Task: estimate the ML-r²SCAN result for NaInTeO$_{5}$ (C2/c, #15).
Answer: energy separation between the two highest valence bands 0.18 eV

Task: estimate the ML-r2SCAN+U result for NiFe$_{2}$SiO$_{6}$ (P2/c, #13).
Answer: spacing between the uppermost valence band and the next one of like spin 0.00 eV

Q: What does ML-r²SCAN give for TlPS$_{4}$ (P-1, #2)?
A: The r²SCAN bandgap excluding SOC is 1.9 eV.

Task: estimate the ML-r²SCAN result for Ca$_{3}$Al$_{14}$Ni$_{21}$Ru$_{2}$ (Pnma, #62).
Answer: minimum Drude plasma frequency over polarization directions 1.8 eV

Task: estimate the ML-r²SCAN result for ordered Ba$_{0.25}$Sr$_{0.75}$FeSiO$_{6}$ (Pbcn, #60).
Answer: elastic constant C$_{13}$ 50 GPa

Task: estimate the ML-r²SCAN result for Pd$_{7}$GeTe$_{2}$ (I4/mmm, #139).
Answer: fraction of daylight transmitted by a 10-nm-thick film 29 %

Q: What does ML-r2SCAN and r2SCAN+rVV10 give for SrAu$_{2}$GeSe$_{4}$ (I222, #23)?
A: The maximum polar-mode LO frequency ω$_{LO}$ is 277 1/cm.

Q: What does ML-r2SCAN+U give for Ca$_{3}$MgTiO$_{6}$ (R-3c, #167) (300 K)?
A: The percentage of the inverse lifetime of heat-carrying phonons due to four-phonon collisions is 11.